{"formula": "(100)-oriented orthorhombic Li3Cu3Ga8 surface", "sg": "Immm", "xc": "ML-r²SCAN", "work function [eV]": 4.2}
{"formula": "hexagonal magnesium polonide", "sg": "P63/mmc", "case": "(Mg_Po + Po_Mg) defect complex, charge: 0", "xc": "ML-r²SCAN", "energy to exchange two nearby atoms [eV]": 5.4}